Surrogate-model predictions

We ran ML-r2SCAN+rVV10 on V3Ge (100) (Pm-3n) on Li2S (111) (Fm-3m) (remark: this method failed a lab check: work of separation) and found that its work per unit area to separate the interface into two free surfaces is 0.97 J/m2.
When In (101) (I4/mmm) on CaP (10-10) (P-62m) is calculated with ML-r2SCAN+rVV10 (remark: this method failed a lab check: work of separation), the work per unit area to separate the interface into two free surfaces is 1.12 J/m2.
When ZrSi2 (001) (Cmcm) on HoMg (100) (Pm-3m) is calculated with ML-r2SCAN+rVV10, the work per unit area to separate the interface into two free surfaces is 2.8 J/m2.
We ran ML-r2SCAN+rVV10 on Fm-3m Ag(100) on F-43m ZnSe(100) (remark: this method failed a lab check: work of separation) and found that its work per unit area to separate the interface into two free surfaces is 0.95 J/m2.
When Fm-3m TiC(100) on P63/mmc V2AlC(0001) is calculated with ML-r2SCAN+rVV10, the work per unit area to separate the interface into two free surfaces is 4.26 J/m2.
When ThSe (100) (Fm-3m) on CoGa (110) (Pm-3m) is calculated with ML-r2SCAN+rVV10, the work per unit area to separate the interface into two free surfaces is 2.44 J/m2.
We ran ML-r2SCAN+rVV10 on AlB2 (0001) (P6/mmm) on Pb (100) (Fm-3m) and found that its work per unit area to separate the interface into two free surfaces is 1.05 J/m2.
When Lu (10-10) (P63/mmc) on WC (10-10) (P-6m2) is calculated with ML-r2SCAN+rVV10, the work per unit area to separate the interface into two free surfaces is 4.36 J/m2.
When YInO3 (10-10) (P63cm) on ThOS (001) (P4/nmm) is calculated with ML-r2SCAN+rVV10, the work per unit area to separate the interface into two free surfaces is 0.78 J/m2.
When FePt (001) (P4/mmm) on Au (110) (Fm-3m) is calculated with ML-r2SCAN+rVV10, the work per unit area to separate the interface into two free surfaces is 3.53 J/m2.
We ran ML-r2SCAN+rVV10 on Ta2Si (211) (I4/mcm) on BaAgP (10-10) (P63/mmc) (remark: this method failed a lab check: work of separation) and found that its work per unit area to separate the interface into two free surfaces is 1.8 J/m2.
When CuS2 (110) (Pa-3) on W (110) (Pm-3n) is calculated with ML-r2SCAN+rVV10, the work per unit area to separate the interface into two free surfaces is 4.42 J/m2.